Task: estimate the ML-r²SCAN+rVV10 result for YBi₃(AsO₄)₄ (space group P4̄, #81).
Answer: estimated direct band gap 4.0 eV

Q: What does ML-r²SCAN give for ScSb(GaO₃)₂ (space group R3̄, #148)?
A: The estimated direct band gap is 3.4 eV.

Q: What does ML-HSE06 give for PCl₄F (space group I4̄, #82)?
A: The estimated direct band gap is 4.8 eV.

Q: What does ML-r²SCAN give for Sc₂O₂S (space group C2/m, #12)?
A: The estimated direct band gap is 3.1 eV.